Calculated results with some random noise added

approximate HSE06 run on 4H-SiC, substitutional O on the C site in the first coordination shell of a vacant Si site (remark: v_Si can rearrange into a lower defect) finished: pair binding energy at total charge +1 = 3.32 eV
approximate HSE06 run on α-Al2O3, Ga on Al's site next to interstitial Cu finished: equilibrium binding energy at the valence band's top = -0.06 eV
approximate HSE06 run on HfO2 [Pca21], 1NN complex of substitutional Ta on the Hf site with Mg on the Hf sublattice finished: reaction energy gain for Mg_Hf(-2) + Ta_Hf(+1) → Mg_Hf–Ta_Hf(-1) = 0.69 eV
approximate HSE06 run on wurtzite GaN, nearest-neighbour pair of Be occupying one Ga site and a single Al atom replacing Ga finished: complex binding energy, Al_Ga(0) + Be_Ga(0) → Al_Ga–Be_Ga(0) = 0.1 eV
approximate HSE06 run on β-Ga2O3, nearest-neighbour pair of the S-on-O substitution and the In_Ga substitutional defect finished: binding energy at E_F = the conduction band's bottom = 0.04 eV
approximate HSE06 run on alpha-quartz SiO2 [P3221], 1NN complex of Ga occupying one Si site with S substituting for O finished: fixed-charge binding energy for Ga_Si(0) + S_O(+1) → Ga_Si–S_O(+1) = 2.71 eV